Learned estimates of DFT results for materials that may not exist.

ML-r²SCAN run on La2IrO6 (space group #19) finished: electron effective mass = 9.2 m_0
ML-r2SCAN+D3 run on amorphous Al–Ga–Te–Se (15 at.% Al, 15 at.% Ga, 55 at.% Te and 15 at.% Se) (remark: a learned potential made the glass) finished: per-atom formation energy = -0.29 eV per atom
ML-r²SCAN run on amorphous Si0.463N0.537:H (5 at.% H, 2.383 g/cm3) (remark: a learned potential made the glass) finished: static relative permittivity εr = 7.44
ML-r2SCAN+rVV10 run on Ba(110) on a Hf-terminated SrHfO3(010) substrate (remark: this method failed a lab check) finished: work of separation = 1.46 J/m^2
ML-r2SCAN+rVV10 run on In6HgPSe5S16 (space group P63) finished: electron effective mass = 4.3 m_0
ML-r2SCAN+rVV10 run on Ca2ZnSbAs (space group #9) finished: heat of formation = -1.04 eV per atom
ML-HSE06 run on Li2Ge12O25 (space group #1) (remark: without LO-TO splitting) finished: ω_max(Γ) = 1002 cm-1
ML-r2SCAN+rVV10 run on GeCu(SO4)(OH)2 (space group #11) finished: G-modulus = 27.3 GPa